Surrogate-model predictions

[ML-estimated r²SCAN+rVV10] molybdenum monoboride (001) on top of lutetium niobate (22-1) (remark: this method failed a lab check: work of separation): W_sep = 1.21 J m-2
[ML-estimated r²SCAN+rVV10] BaMoO3(100) on top of silver indium telluride (001) (remark: this method failed a lab check: work of separation): W_sep = 0.91 J m-2